* yttrium silicon oxide glass (Y0.93Si0.07O1.535): ML-r²SCAN with HSE06's shift (remark: a learned potential made the glass; this method failed a lab check) estimated Tauc gap 5.29 eV
* tellurium aluminum boron oxide glass (Te0.79Al0.17B0.04O1.895): ML-r²SCAN with HSE06's shift (remark: a learned potential made the glass; this method failed a lab check) estimated Tauc gap 3.67 eV
* titanium aluminum hafnium zirconium oxide glass (Al/(Ti+Al+Hf+Zr) = 0.3, Hf/(Ti+Al+Hf+Zr) = 0.2, Zr/(Ti+Al+Hf+Zr) = 0.07): ML-r²SCAN with HSE06's shift (remark: a learned potential made the glass; this method failed a lab check) estimated Tauc gap 4.24 eV
* SiAlNbON glass (29.4 at.% Si, 5.9 at.% Al, 3.9 at.% Nb, 27.3 at.% O and 33.4 at.% N): ML-r²SCAN with HSE06's shift (remark: a learned potential made the glass; this method failed a lab check) estimated Tauc gap 3.57 eV
* BSiON glass (23.3 at.% B, 17.6 at.% Si, 36.6 at.% O and 22.4 at.% N): ML-r²SCAN with HSE06's shift (remark: a learned potential made the glass; this method failed a lab check) estimated Tauc gap 5.18 eV
* hafnium niobium zirconium aluminum oxide glass (Nb/(Hf+Nb+Zr+Al) = 0.15, Zr/(Hf+Nb+Zr+Al) = 0.1, Al/(Hf+Nb+Zr+Al) = 0.08): ML-r²SCAN with HSE06's shift (remark: a learned potential made the glass; this method failed a lab check) estimated Tauc gap 4.45 eV
* niobium tantalum yttrium oxide glass (Ta/(Nb+Ta+Y) = 0.35, Y/(Nb+Ta+Y) = 0.22): ML-r²SCAN with HSE06's shift (remark: a learned potential made the glass; this method failed a lab check) estimated Tauc gap 4.41 eV
* amorphous Bi86Mn14 oxide: ML-r²SCAN with HSE06's shift (remark: a learned potential made the glass; this method failed a lab check) estimated Tauc gap 3.12 eV
* aluminum tantalum niobium oxide glass (Ta/(Al+Ta+Nb) = 0.27, Nb/(Al+Ta+Nb) = 0.22): ML-r²SCAN with HSE06's shift (remark: a learned potential made the glass; this method failed a lab check) estimated Tauc gap 4.48 eV
* W-Si-S glass (10 at.% Si and 5 at.% S, balance W): ML-r²SCAN with HSE06's shift (remark: a learned potential made the glass; this method failed a lab check) estimated Tauc gap 2.94 eV
* silicon phosphorus barium oxide glass (Si0.83P0.11Ba0.06O1.995): ML-r²SCAN with HSE06's shift (remark: a learned potential made the glass; this method failed a lab check) estimated Tauc gap 7.21 eV
* amorphous Sb30Si6Se43Te21: ML-r²SCAN with HSE06's shift (remark: a learned potential made the glass; this method failed a lab check) estimated Tauc gap 1.17 eV
* Se-Te-As glass (33 at.% Te and 27 at.% As, balance Se): ML-r²SCAN with HSE06's shift (remark: a learned potential made the glass; this method failed a lab check) estimated Tauc gap 0.97 eV
* amorphous Sb52Ga7Se41: ML-r²SCAN with HSE06's shift (remark: a learned potential made the glass; this method failed a lab check) estimated Tauc gap 0.61 eV
* Se-Hf-In-Ga glass (14 at.% Hf, 11 at.% In and 9 at.% Ga, balance Se): ML-r²SCAN with HSE06's shift (remark: a learned potential made the glass; this method failed a lab check) estimated Tauc gap 1.73 eV
* amorphous As39Al7Te54: ML-r²SCAN with HSE06's shift (remark: a learned potential made the glass; this method failed a lab check) estimated Tauc gap 0.76 eV